Calculated results with some random noise added

We ran approximate HSE06 on substitutional Y on the Hf sublattice next to Y replacing a Hf atom in HfO2 in Pca21 (remark: the host may rearrange around Y_Hf–Y_Hf(+1); the host may rearrange around Y_Hf(+1)) and found that its reaction energy gain for Y_Hf(0) + Y_Hf(+1) → Y_Hf–Y_Hf(+1) is 0.53 eV.